Learned estimates of DFT results for materials that may not exist:

Crystal & Theory & Remark & Result \\
\hline
a-As₂₈S₃₃Se₂₈Te₁₁ & ML-r²SCAN+D3 & a learned potential made the glass & estimated E_g excluding tail states 1.62 eV \\
a-As₅Ge₂₉S₆₆ & ML-r²SCAN+D3 & a learned potential made the glass & estimated E_g excluding tail states 2.35 eV \\
a-Ta₀.₅₄Al₀.₄₆O₂.₀₄ & ML-r2SCAN & a learned potential made the glass & estimated energy gap including band tails 3.76 eV \\
a-Sb₁₅Se₇₃Si₇Te₅ & ML-r²SCAN+D3 & a learned potential made the glass & estimated E_g excluding tail states 1.29 eV \\
a-As₈Ge₃Se₄₉Te₄₀ & ML-HSE06 & a learned potential made the glass & estimated E_g excluding tail states 1.57 eV \\
amorphous Mg54Sb40Ti6 oxynitride with 36% N & ML-r2SCAN & a learned potential made the glass & estimated energy gap including band tails 2.21 eV \\
amorphous Al47Sc36Si17 oxide & ML-r2SCAN & a learned potential made the glass & estimated energy gap including band tails 4.23 eV \\
amorphous Si86Mg14 oxynitride with 5% N & ML-r2SCAN & a learned potential made the glass & estimated energy gap including band tails 4.20 eV \\